Estimates from a network trained on simulations for possibly hypothetical materials (not simulated directly).

We ran ML-HSE06 + spin-orbit coupling on In0.375Al0.375Ga0.25P0.9375Sb0.0625/Si on Si0.5Ge0.5(001) (remark: this method failed a lab check) and found that its VBO (In0.375Al0.375Ga0.25P0.9375Sb0.0625 − Si) is -0.1 eV. When an In0.1875Al0.5625Ga0.25Sb/Al0.9375In0.0625As heterostructure on a (110) GaSb substrate is calculated with ML-HSE06 + spin-orbit coupling (remark: this method failed a lab check), the VBO (In0.1875Al0.5625Ga0.25Sb − In0.0625Al0.9375As) is 0.7 eV. We ran ML-HSE06 + spin-orbit coupling on In0.875Al0.125As/In0.1875Ga0.8125As on GaSb(001) (remark: this method failed a lab check) and found that its VBO (In0.875Al0.125As − In0.1875Ga0.8125As) is -0.3 eV. When an In0.0625Al0.9375As0.9375P0.0625/Al0.4375In0.5625As heterostructure on a (001) InP substrate is calculated with ML-HSE06 + spin-orbit coupling (remark: this method failed a lab check), the VBO (In0.0625Al0.9375As0.9375P0.0625 − In0.5625Al0.4375As) is -0.1 eV. We ran ML-HSE06 + spin-orbit coupling on a CdTe0.9375Se0.0625/Ga0.625Al0.375Sb heterostructure on a (001) Cd0.5625Mg0.4375Te substrate (remark: this method failed a lab check) and found that its VBO (CdSe0.0625Te0.9375 − Al0.375Ga0.625Sb) is -0.7 eV. When a Hg0.0625Zn0.9375S0.875Se0.125/Ga0.9375Al0.0625P heterostructure on a (001) ZnS substrate is calculated with ML-HSE06 + spin-orbit coupling (remark: this method failed a lab check), the VBO (Hg0.0625Zn0.9375S0.875Se0.125 − Al0.0625Ga0.9375P) is -0.8 eV. When a Ga0.9375In0.0625As/Ga0.875In0.125P heterostructure on a (001) In0.344Ga0.656P substrate is calculated with ML-HSE06 + spin-orbit coupling (remark: this method failed a lab check), the VBO (In0.0625Ga0.9375As − In0.125Ga0.875P) is 0.5 eV. When a Hg0.625Zn0.375S0.8125Te0.1875/CdS heterostructure on a (110) Zn0.0625Cd0.9375S substrate is calculated with ML-HSE06 + spin-orbit coupling (remark: this method failed a lab check), the VBO (Hg0.625Zn0.375S0.8125Te0.1875 − CdS) is 0.8 eV. When an Al0.6875Ga0.3125As0.5P0.5/GaP heterostructure on a (001) Al0.4375Ga0.5625P substrate is calculated with ML-HSE06 + spin-orbit coupling (remark: this method failed a lab check), the VBO (Al0.6875Ga0.3125As0.5P0.5 − GaP) is 0.0 eV. We ran ML-HSE06 + spin-orbit coupling on an In0.5Ga0.5As0.3125P0.6875/GaP heterostructure on a (001) GaAs substrate (remark: this method failed a lab check) and found that its VBO (In0.5Ga0.5As0.3125P0.6875 − GaP) is 0.1 eV. We ran ML-HSE06 + spin-orbit coupling on an In0.125Al0.875As0.6875P0.3125/Zn0.9375Hg0.0625Se heterostructure on a (110) InP substrate (remark: this method failed a lab check) and found that its VBO (In0.125Al0.875As0.6875P0.3125 − Hg0.0625Zn0.9375Se) is 0.4 eV. We ran ML-HSE06 + spin-orbit coupling on an InP/MgSe heterostructure on a (001) GaAs0.625Sb0.375 substrate (remark: this method failed a lab check) and found that its VBO (InP − MgSe) is 1.4 eV.